Learned estimates of DFT results for real and hypothetical materials (not calculations).

ML-r2SCAN with HSE06's shift run on amorphous 66Ta2O5–34La2O3 (mol%) (remark: a learned potential made the glass; this method failed a lab check) finished: estimated optical gap E_opt from Tauc extrapolation = 4.9 eV
ML-r2SCAN with HSE06's shift run on a-Si31Sb11Se58 (remark: a learned potential made the glass; this method failed a lab check) finished: estimated optical gap E_opt from Tauc extrapolation = 1.9 eV
ML-r2SCAN with HSE06's shift run on amorphous 70.9Al2O3–29.1ZrO2 (mol%) (remark: a learned potential made the glass; this method failed a lab check) finished: estimated optical gap E_opt from Tauc extrapolation = 5.6 eV
ML-r2SCAN with HSE06's shift run on amorphous 47.6PbO–19Bi2O3–33.3SiO2 (mol%) (remark: a learned potential made the glass; this method failed a lab check) finished: estimated optical gap E_opt from Tauc extrapolation = 3.5 eV
ML-r2SCAN with HSE06's shift run on amorphous 69.5TiO2–14Nb2O5–7.9La2O3–8.5ZrO2 (mol%) (remark: a learned potential made the glass; this method failed a lab check) finished: estimated optical gap E_opt from Tauc extrapolation = 4.2 eV
ML-r2SCAN with HSE06's shift run on amorphous 35.1Al2O3–44.6SiO2–20.3WO3 (mol%) (remark: a learned potential made the glass; this method failed a lab check) finished: estimated optical gap E_opt from Tauc extrapolation = 4.6 eV
ML-r2SCAN with HSE06's shift run on a-Si0.72Al0.22B0.06O0.989N0.581 (remark: a learned potential made the glass; this method failed a lab check) finished: estimated optical gap E_opt from Tauc extrapolation = 5.4 eV
ML-r2SCAN with HSE06's shift run on amorphous 87.8SiO2–5.8Y2O3–6.3SrO (mol%) (remark: a learned potential made the glass; this method failed a lab check) finished: estimated optical gap E_opt from Tauc extrapolation = 6.7 eV
ML-r2SCAN with HSE06's shift run on amorphous 74Nb2O5–21Sc2O3–5Al2O3 (mol%) (remark: a learned potential made the glass; this method failed a lab check) finished: estimated optical gap E_opt from Tauc extrapolation = 4.3 eV
ML-r2SCAN with HSE06's shift run on a-Al0.42Ca0.4Si0.18O0.286N0.736 (remark: a learned potential made the glass; this method failed a lab check) finished: estimated optical gap E_opt from Tauc extrapolation = 3.9 eV
ML-r2SCAN with HSE06's shift run on amorphous 24.6Al2O3–41.3TeO2–19In2O3–15.1B2O3 (mol%) (remark: a learned potential made the glass; this method failed a lab check) finished: estimated optical gap E_opt from Tauc extrapolation = 4.0 eV
ML-r2SCAN with HSE06's shift run on a-Sb50Se31Te19 (remark: a learned potential made the glass; this method failed a lab check) finished: estimated optical gap E_opt from Tauc extrapolation = 0.7 eV
ML-r2SCAN with HSE06's shift run on a-Si0.81Ca0.19O0.849N0.641 (remark: a learned potential made the glass; this method failed a lab check) finished: estimated optical gap E_opt from Tauc extrapolation = 5.3 eV
ML-r2SCAN with HSE06's shift run on a-Ta48Ag13Se39 (remark: a learned potential made the glass; this method failed a lab check) finished: estimated optical gap E_opt from Tauc extrapolation = 2.1 eV
ML-r2SCAN with HSE06's shift run on amorphous Si5Se66Sn29 (remark: a learned potential made the glass; this method failed a lab check) finished: estimated optical gap E_opt from Tauc extrapolation = 1.0 eV
ML-r2SCAN with HSE06's shift run on a-Si0.95B0.05O1.562N0.276 (remark: a learned potential made the glass; this method failed a lab check) finished: estimated optical gap E_opt from Tauc extrapolation = 6.1 eV